Surrogate-model predictions

{"formula": "Al3Sc (111) coating on WSi2 (101)", "xc": "surrogate r²SCAN+rVV10", "remark": "this method has passed no lab check, and failed one on pairs that react", "work of separation [J m-2]": 2.73}
{"formula": "Im-3m W(110) on Fd-3m MgCu2(111)", "xc": "surrogate r²SCAN+rVV10", "work of separation [J m-2]": 4.01}
{"formula": "I4/mcm Fe2B(211) on Pm-3m Fe4N(100)", "xc": "surrogate r²SCAN+rVV10", "work of separation [J m-2]": 5.09}
{"formula": "tetragonal MnPd (101) on top of cubic BAs (110)", "xc": "surrogate r²SCAN+rVV10", "remark": "this method failed a lab check: work of separation", "work of separation [J m-2]": 2.11}
{"formula": "Ru (0001) coating on diamond-structured C (001)", "xc": "surrogate r²SCAN+rVV10", "remark": "this method failed its lab check", "work of separation [J m-2]": 3.98}
{"formula": "In (101) coating on YB-terminated YB2 (11−21)", "xc": "surrogate r²SCAN+rVV10", "remark": "this method has passed no lab check, and failed one on pairs that react", "work of separation [J m-2]": 1.55}
{"formula": "trigonal Co2AlSi2 (11-20) on top of orthorhombic Ag2BaSnS4 (001)", "xc": "surrogate r²SCAN+rVV10", "remark": "this method failed a lab check: work of separation", "work of separation [J m-2]": 1.26}
{"formula": "cubic ZrC (100) on top of cubic NbN (100)", "xc": "surrogate r²SCAN+rVV10", "work of separation [J m-2]": 1.63}
{"formula": "tetragonal ZrAl3 (001) on top of hexagonal Co (10-10)", "xc": "surrogate r²SCAN+rVV10", "work of separation [J m-2]": 3.66}
{"formula": "P21/c Co2Al9(101) on P63/mmc GaS(0001)", "xc": "surrogate r²SCAN+rVV10", "remark": "this method failed a lab check: work of separation", "work of separation [J m-2]": 0.68}
{"formula": "Ag (001) coating on WSi2 (110)", "xc": "surrogate r²SCAN+rVV10", "remark": "this method has passed no lab check, and failed one on pairs that react", "work of separation [J m-2]": 2.28}
{"formula": "orthorhombic CaAg (001) on top of rhombohedral RbTmO2 (10-11)", "xc": "surrogate r²SCAN+rVV10", "remark": "this method failed a lab check: work of separation", "work of separation [J m-2]": 1.01}